A fitted model's guesses for materials that may not exist (not calculations):

1. CH3KO4S [P21/c]: ML-r2SCAN+rVV10 hole effective mass 21 m_0
2. Hf2Cu/6H-SiC(0001) Schottky junction: ML-r2SCAN with HSE06 band edges (remark: this method failed a lab check) barrier height ΦBn 0.9 eV
3. RbThTe2I [P21/m], I vacancy diffusion, ion charge: -1, path: the easiest: ML-r2SCAN+rVV10 on a learned potential's paths activation barrier for hopping 1.0 eV
4. Ca2TiO4 [P4122], Ca and Ti on each other's sites, charge: 0: ML-r2SCAN meta-GGA swap energy ΔE_swap for two nearby atoms 1.7 eV